Rough figures, taken from calculations and perturbed at random

bixbyite In2O3 (Ia-3), F_i defect and substitutional Zn on the In site on neighbouring sites / approximate HSE06 (remark: Zn_In–F_i can rearrange into a lower defect) / ε(-1/-2) referenced to the valence band edge 1.37 eV
monoclinic HfO2, Ba occupying one Hf site directly beside Sr occupying one Hf site / approximate HSE06 / thermodynamic -2/-4 level above the valence band 1.89 eV
baddeleyite (ZrO2), Ti substituting for Zr beside a Mg atom occupying a Zr site / approximate HSE06 (remark: the host may rearrange around Mg_Zr–Ti_Zr(+2); the host may rearrange around Mg_Zr–Ti_Zr(+1)) / energy of the +2/+1 transition above the valence band top 0.44 eV
4H-SiC, nearest-neighbor pair of an O atom occupying a C site and substitutional C on the Si sublattice / approximate HSE06 / thermodynamic charge transition level (+2/+1) from the valence band 1.67 eV
α-Al2O3, first-neighbour pair formed by Ge at a site normally held by Al and a single O vacancy / approximate HSE06 (remark: Ge_Al–v_O can rearrange into a lower defect) / -1/-2 ionization level above the VBM 6.89 eV
β-Si3N4, Hf substituting for Si adjacent to the B_Si substitutional defect / approximate HSE06 / ε(0/-1) − E_V 0.73 eV
zinc-blende GaAs, nearest-neighbour pair of Si occupying one Ga site and S on the As sublattice / approximate HSE06 / thermodynamic +2/+1 level above the valence band 0.94 eV
InGaZnO4 (P2/m), nearest-neighbor pair of a V_Zn vacancy and the Zn vacancy, an ordered alloy / approximate HSE06 (remark: v_Zn–v_Zn(-4) may not be converged; v_Zn–v_Zn can rearrange into a lower defect) / -3/-4 level relative to the VBM 2.3 eV
HfZrO4 (Pc), La-on-Hf substitution next to a vacancy on the O sublattice, an ordered alloy / approximate HSE06 / E(-2/-3) − E_VBM 5.36 eV